Estimates from a network trained on simulations for materials that may not exist:

We ran ML-DFT-r2SCAN on amorphous Ti59Pb36S5 oxide (remark: a learned potential made the glass) and found that its static dielectric constant ε_0 is 26.

We ran ML-DFT-r2SCAN on Bi₂₁.₅P₁₃.₂O₆₅.₃ glass (remark: a learned potential made the glass) and found that its static dielectric constant ε_0 is 19.

When (SiO2)0.944(SnO2)0.041(B2O3)0.015 glass is calculated with ML-DFT-r2SCAN (remark: a learned potential made the glass), the static dielectric constant ε_0 is 4.0.

We ran ML-DFT-r2SCAN on Ta0.5Ti0.5O1.22N0.69 glass (remark: a learned potential made the glass) and found that its static dielectric constant ε_0 is 29.

We ran ML-DFT-r2SCAN on SnO2–In2O3–ZnO glass (50.9 mol% SnO2, 21.2 mol% In2O3, 27.9 mol% ZnO) (remark: a learned potential made the glass) and found that its static dielectric constant ε_0 is 15.

When amorphous La42Al29Hf29 oxide is calculated with ML-DFT-r2SCAN (remark: a learned potential made the glass), the static dielectric constant ε_0 is 19.

When (Nb2O5)0.636(La2O3)0.182(SiO2)0.182 glass is calculated with ML-DFT-r2SCAN (remark: a learned potential made the glass), the static dielectric constant ε_0 is 20.

When amorphous Ga58Bi42 oxynitride with 12% N is calculated with ML-DFT-r2SCAN (remark: a learned potential made the glass), the static dielectric constant ε_0 is 18.